Estimated by a model fitted to DFT

[ML-r²SCAN+rVV10] P6/mmm TaB2(0001) on Fm-3m Co2MnGa(110): W_sep = 5.02 J m⁻²
[ML-r²SCAN+rVV10] PdAs2(110) (Pa-3) on top of Cu2SnTe3(010) (Imm2): W_sep = 1.04 J m⁻²